Tc6Mg4O19 (I23, cubic)
functional: ML-DFT-HSE06
estimated VBM–CBM gap: 0.1 eV

Nb2SiO7 (C2/c)
functional: ML-DFT-r2SCAN
CBM effective mass: 1.4 mₑ

a-Ge2P7Se86Te5
functional: ML-r²SCAN+D3
remark: a learned potential made the glass
estimated gap without tail states: 1.5 eV

Ni2CoO4 (P1, triclinic)
functional: ML-DFT-HSE06
estimated VBM–CBM gap: 1.3 eV

C14H17BrN2 (Imma)
functional: ML-r²SCAN+rVV10
hole effective mass: 7 mₑ

NaBiS2 (sodium bismuth disulfide) (P21/c, monoclinic)
functional: ML-DFT-HSE06
estimated VBM–CBM gap: 1.9 eV

film of largely disordered BeIr on a-ZrO2
functional: ML-DFT-r2SCAN
remark: a learned potential made the glass
work of separation with slabs frozen at the interface geometry: 3.2 J/m2

a-Al0.61Bi0.39O1.5
functional: ML-r²SCAN+rVV10
remark: a learned potential made the glass
Young's modulus: 87 GPa

GaAl3Sc2Mg3O12(01-1) surface (P-1, triclinic)
functional: ML-DFT-r2SCAN
ionisation energy: 6.4 eV

BaSr2YO8 (P2/m, monoclinic)
functional: ML-DFT-r2SCAN
formation energy from the elements: -2.3 eV atom⁻¹

film of Cr3Ir on a-ZrO2, with 4.5 interfacial O atoms per nm²
functional: ML-DFT-r2SCAN
remark: a learned potential made the glass
work of separation with slabs frozen at the interface geometry: 3.1 J/m2

CuCaKH4 (P-1, triclinic)
functional: ML-DFT-r2SCAN
B0: 27 GPa